## Sc3Cu4Si4 in Immm, (013) surface
ML-r2SCAN results
adsorption energy of CO by r2SCAN: -1.33 eV

## Gd2PdGe2 in P4/mbm, (100) face
ML-r2SCAN results
adsorption energy of H by r2SCAN: -0.75 eV

## CeRhAuN in P4/nmm, (001) face
ML-r2SCAN results
adsorption energy of O by r2SCAN: 1.36 eV

## NbMoN in P4/nmm, (001) face
ML-r2SCAN results
adsorption energy of H by r2SCAN: -0.17 eV